Predictions of a model fitted to DFT for materials that may not exist (not simulated directly).

an ML model of a dielectric-dependent hybrid with spin–orbit coupling predicts that the La0.5Bi0.5Sc0.5In0.5O3–SrZrO3 heterointerface, (001) orientation, at the in-plane lattice constant of BaTiO3 (remark: this method failed a lab check) has a hole barrier from the first layer into the second of 1.26 eV.